Estimates, from a fitted model

For each compound: ML-estimated band gap [eV]; ML-estimated average volume per atom [Å³]
Zn₀.₅₉Mg₀.₄₁Ga₂O₄: 4.68 10.43
In₀.₈Ga₀.₂CuSe₂: 1.10 23.8
RbHg₂Cl₅: 3.83 29.1
CdBiSe2F: 1.00 22.8
CuTiTe2: 0.37 23.0
NdSeBO₂: 3.27 18.93
Ni₀.₉₂Co₀.₀₈S [P6₃/mmc]: 0.45 14.02
Lu₅P₃Se₃: 1.20 24.0
Ba₀.₈₂Ca₀.₁₈O: 4.17 19.74
Y₀.₁Ga₀.₉N: 3.19 12.10
Eu₃Y₄S₉: 1.87 24.3
Ag₂In₀.₆Al₁.₄SiSe₆: 2.28 24.5
Sr₀.₅Ba₄.₅Yb₈Zn₄O₂₁: 3.75 13.77
Tl₀.₀₆Na₀.₉₄BiS₂: 1.00 24.2
CsPbI1.4Br1.6: 2.14 41.9
Sr₄ZnTaO₈: 4.39 14.18